Neither calculated nor measured, every value below is a machine-learned model's estimate of what the named method would find. Some random noise has been added.

Estimated r2SCAN+rVV10 puts the work of separation for Cu(111)/Al-terminated 211 MAX-type Nb2AlC(0001) with 8.0e14 atoms/cm² of phosphorus between film and substrate (remark: this method has passed no lab check, and failed one on pairs that react) at about 2.0 J/m2.
In this work, the relaxed film-substrate work of separation for C-terminated ζ-Fe2N-type W2C(110) coated with Sb(0001), with an amount of phosphorus equivalent to 0.38 ML at the boundary (remark: this method has passed no lab check, and failed one on pairs that react) at the estimated r2SCAN+rVV10 level is 0.9 J/m2.
For the relaxed work of separation (cost per unit area of detaching the film, with the impurity on the more favourable face) for a layer of Ti(0001) on a substrate of Ga-terminated 211 MAX-type Ti2GaC(0001) with carbon impurities at 5.3e14 cm⁻² sandwiched between them (remark: this method has passed no lab check, and failed one on pairs that react), the estimated r2SCAN+rVV10 value is 3.9 J/m2.
As for Sn(100) bonded to TaN(110) (rock salt type) with 13.5 atoms of nitrogen per square nanometre in between (remark: this method has passed no lab check, and failed one on pairs that react), the work of separation with estimated r2SCAN+rVV10 comes out at 0.66 J/m2.
With estimated r2SCAN, the relaxed work of separation for the NiAl(110)/TiO2-terminated cubic perovskite-type SrTiO3(001) junction incorporating 6.6e14 atoms/cm² of zirconium (remark: not checked against measurements) is 2.7 J/m2.
The short answer is that the estimated r2SCAN work of separation for the W(110)/Hf-terminated orthorhombic perovskite-type SrHfO3(101) interface with 7.5e14 atoms/cm² of hydrogen (remark: not checked against measurements) is 1.0 J/m2.
Estimated r2SCAN+rVV10 | a film of Ag(111) on TiO2(110) (rutile type) with 7.8 manganese atoms per square nanometre at the interface (remark: this method failed a lab check: a work of adhesion's change between two substrates) | work of separation (relaxed separated slabs minus the joined interface, per unit area, with the impurity on its preferred side) | 1.7 J/m2
[estimated r2SCAN+rVV10] The relaxed work of separation (cost per unit area of detaching the film, with the impurity on the more favourable face) for an interface holding a sheet density of 1.3e15 hydrogen atoms per cm² between Pd(111) and ζ-Fe2N-type Mo2C(111) (remark: this method has passed no lab check, and failed one on pairs that react) is 2.71 J/m2.
In the case of Cu3Au(111) on TiSi2(111) (C49 type) with fluorine at a coverage of 0.62 ML trapped beneath the film (remark: this method has passed no lab check, and failed one on pairs that react), the interfacial work of separation from estimated r2SCAN+rVV10 is about 0.7 J/m2.
According to estimated r2SCAN+rVV10, the work of adhesion (energy per area to part the interface into relaxed surfaces, leaving the impurity where the energy is lower) for the Ir(001)/anti-CdI2-type Nb2C(01-11) stack with 10.2 atoms/nm² of phosphorus between the layers (remark: this method has passed no lab check, and failed one on pairs that react) equals 2.6 J/m2.
Result for Sb(0001) on Hf-terminated aluminium diboride-type HfB2(0001) with boron at a coverage of 0.43 ML trapped beneath the film (remark: this method has passed no lab check, and failed one on pairs that react), estimated r2SCAN+rVV10 level, relaxed separation work: 2.0 J/m2.
Based on estimated r2SCAN+rVV10, the relaxed work of separation for the NiAl(110)/Al-terminated 211 MAX-type Ti2AlC(0001) stack with 9.0 chlorine atoms per square nanometre between the layers (remark: this method has passed no lab check, and failed one on pairs that react) is estimated at about 0.4 J/m2.
The estimated r2SCAN number for the relaxed work of separation (cost per unit area of detaching the film, with the impurity on the more favourable face) of wurtzite-type AlN(11-20) covered first with 2/3 ML of fluorine and then with Ta(110) (remark: not checked against measurements) is 0.73 J/m2.
For rutile-type IrO2(100) coated with Au(001), with oxygen at a coverage of 0.80 ML at the boundary (remark: this method has passed no lab check, and failed one on pairs that react), estimated r2SCAN+rVV10 gives the relaxed interfacial work of separation as 2.1 J/m2.
